Properties predicted by machine learning for known or invented materials.

Bi$_8$SbPS$_{12}$ [P$\bar{4}$c2, tetragonal]; ML-r2SCAN; average electron effective mass: 0.4 m₀
Ca$_2$Lu$_2$O$_5$ [Ima2, orthorhombic]; ML-HSE06 with spin-orbit coupling where it matters, over all directions; average electron effective mass: 0.5 m₀
C$_{10}$H$_{14}$F$_2$O$_4$Se [P2$_1$, monoclinic]; ML-r²SCAN+rVV10; average electron effective mass: 6 m₀
Sr$_3$NbFe$_{13}$Sb$_6$O$_{40}$ [Cmm2, orthorhombic]; ML-r²SCAN+U; average electron effective mass: 4 m₀